Estimated by a model fitted to DFT

monoclinic hafnium oxide (No. 14), K_Hf-Be_Hf pair by estimated HSE06 (remark: shallow levels aren't counted) -> (0/-) charge transition level below the CBM 4.63 eV
ordered Hf0.5Zr0.5O2 (No. 7), Na_i-W_Hf pair, ordered alloy by estimated HSE06 (remark: shallow levels aren't counted) -> (+/0) charge transition level above the VBM 4.5 eV